Rough figures, taken from calculations and perturbed at random

Ge on Si's site next to a vacancy of Si in 4H-SiC (P63mc) was studied in approximate DFT-HSE06 (remark: Ge_Si–v_Si can rearrange into a lower defect; v_Si can rearrange into a lower defect), where its association energy (positive means attraction) for (Ge_Si-V_Si)[2-] from Ge_Si[0] + V_Si[2-] equals 0.19 eV.

C on O's site next to La on Hf's site in HfO2 (Pca21) was studied in approximate DFT-HSE06, where its association energy (positive means attraction) for (C_O-La_Hf)[-] from C_O[0] + La_Hf[-] equals 1.09 eV.